Machine-learning estimates, not calculations

1. monoclinic ZrO2 (P21/c), Ba on Zr's site next to interstitial H: ML-HSE06 energy gain upon Ba_Zr(+1) + H_i(+1) → Ba_Zr–H_i(+2) 0.25 eV
2. zinc-blende InP, As_P-Nb_In complex: ML-HSE06 E_B (neutral) 0.23 eV
3. rhombohedral LaAlO3, molybdenum atom occupying a lanthanum site next to scandium replacing an aluminum atom: ML-estimated HSE06 charge-conserving binding energy for Mo_La(+1) + Sc_Al(0) → Mo_La–Sc_Al(+1) 0.25 eV
4. rutile SnO2, Ag_Sn-Mg_Sn pair: ML-HSE06 binding energy with pair and constituents neutral 1.42 eV